Surrogate-model predictions

ML-predicted r²SCAN+rVV10 gives Fd-3m MgRh2O4(110) on Fd-3m CoCr2O4(110) a work of separation of 4 J m⁻².
ML-predicted r²SCAN+rVV10 predicts that Co2Si(001)/Nd(0001) has a work of separation of 3.46 J m⁻².
ML-predicted r²SCAN+rVV10 gives cubic GaN(110)/hexagonal BN(0001) a work of separation of 0.34 J m⁻².
ML-predicted r²SCAN+rVV10 gives ZrB12(111)/ZrSi(010) a work of separation of 3.72 J m⁻².
ML-predicted r²SCAN+rVV10 gives LaZn5(0001)/FeAs2(001) (remark: this method failed a lab check: work of separation) a work of separation of 2.31 J m⁻².
ML-predicted r²SCAN+rVV10 gives Al(100)/ThP(100) a work of separation of 1.37 J m⁻².
ML-predicted r²SCAN+rVV10 gives PdGa(100)/FePd(001) a work of separation of 3.39 J m⁻².
ML-predicted r²SCAN+rVV10 predicts that PdCoO2(0001)/RbYS2(0001) (remark: this method failed a lab check: work of separation) has a work of separation of 1 J m⁻².
ML-predicted r²SCAN+rVV10 gives Fm-3m Al(100) on P63/mmc VP(10-10) a work of separation of 2.09 J m⁻².
ML-predicted r²SCAN+rVV10 predicts that TaB(010)/BAs(110) (remark: this method failed a lab check: work of separation) has a work of separation of 3.6 J m⁻².
ML-predicted r²SCAN+rVV10 predicts that the rhenium trioxide-structured ReO3(110)/Be(0001) interface (remark: this method has passed no lab check, and failed one on pairs that react) has a work of separation of 2.01 J m⁻².
ML-predicted r²SCAN+rVV10 predicts that Ni3Ge(111)/Ca2Si(100) (remark: this method failed a lab check: work of separation) has a work of separation of 1.54 J m⁻².